Machine-learning estimates, not calculations

{"compound": "ZrSi₂(021) on a MnPt(110) substrate", "method": "ML-estimated r2SCAN+rVV10", "work of separation [J/m²]": 3.38}
{"compound": "FePt(001) on an AgIn₅Se₈(001) substrate", "method": "ML-estimated r2SCAN+rVV10", "remark": "this method failed a lab check: work of separation", "work of separation [J/m²]": 2.15}
{"compound": "PtGe₂(010) on a Mo₂N(001) substrate", "method": "ML-estimated r2SCAN+rVV10", "work of separation [J/m²]": 2.51}
{"compound": "P-6m2 TaN(10-10) on Pnma SrHfO3(010)", "method": "ML-estimated r2SCAN+rVV10", "remark": "this method failed a lab check: work of separation", "work of separation [J/m²]": 1.95}
{"compound": "CaWO₄(112) on a rhombohedral CuAlO₂(011̄2) substrate", "method": "ML-estimated r2SCAN+rVV10", "work of separation [J/m²]": 0.78}
{"compound": "tetragonal MoO₂(100) on a ThTe(111) substrate", "method": "ML-estimated r2SCAN+rVV10", "work of separation [J/m²]": 3.05}
{"compound": "RuAl(100) on a V₈N(110) substrate", "method": "ML-estimated r2SCAN+rVV10", "work of separation [J/m²]": 7.16}
{"compound": "Pb(111) on Si-ended CoSi(111) (FeSi structure)", "method": "ML-estimated r2SCAN+rVV10", "remark": "this method has passed no lab check, and failed one on pairs that react", "work of separation [J/m²]": 1.83}
{"compound": "Ti₂AlC(0001) on an AlAs(110) substrate", "method": "ML-estimated r2SCAN+rVV10", "remark": "this method failed a lab check: work of separation", "work of separation [J/m²]": 2.86}
{"compound": "RuO₂(100) on a Zr(0001) substrate", "method": "ML-estimated r2SCAN+rVV10", "work of separation [J/m²]": 6.41}
{"compound": "PbI₂(0001) [4H polytype] on a ZnTiO₃(0001) substrate", "method": "ML-estimated r2SCAN+rVV10", "work of separation [J/m²]": 0.34}
{"compound": "TiW(110) [bcc (110)] on a RuTe₂(110) substrate", "method": "ML-estimated r2SCAN+rVV10", "remark": "this method failed a lab check: work of separation", "work of separation [J/m²]": 3.31}
{"compound": "P6422 TaSi2(10-11) on Fm-3m Co2FeAl(111)", "method": "ML-estimated r2SCAN+rVV10", "work of separation [J/m²]": 4.88}
{"compound": "MgCl₂(0001) on a Ge₂Sb₂Te₅(0001) substrate", "method": "ML-estimated r2SCAN+rVV10", "work of separation [J/m²]": 0.19}
{"compound": "Fd-3m LaMg2(111) on Fm-3m K2Pt(111)", "method": "ML-estimated r2SCAN+rVV10", "remark": "this method failed a lab check: work of separation", "work of separation [J/m²]": 1.32}
{"compound": "ThRh₃(100) on a ZnIn₂Se₄(100) substrate", "method": "ML-estimated r2SCAN+rVV10", "remark": "this method failed a lab check: work of separation", "work of separation [J/m²]": 2.6}